Rough figures, taken from calculations and perturbed at random

## HfO2 in Pca21, Si on Hf's site next to Si on Hf's site
approximate HSE06 hybrid DFT results
complex binding energy for neutral defects (isolated defects minus complex): 0.74 eV

## zinc-blende GaAs in F-43m, B on Ga's site next to N on As's site
approximate HSE06 hybrid DFT results
complex binding energy for neutral defects (isolated defects minus complex): -0.43 eV

## zincblende AlAs, Si_Al–C_As complex
approximate HSE06 hybrid DFT results
complex binding energy for C_As^{-1} + Si_Al^{+1} -> (C_As–Si_Al)^{0} (isolated defects minus complex): 0.14 eV

## h-BN in P63/mmc, Si on B's site next to Si on B's site
approximate HSE06 hybrid DFT results
complex binding energy for neutral defects (isolated defects minus complex): 1.67 eV